Machine-learning estimates for real and hypothetical materials (not first-principles results):

[ML-r2SCAN+rVV10] Zn2SbBr (I-42d): hole mass = 0.68 m_e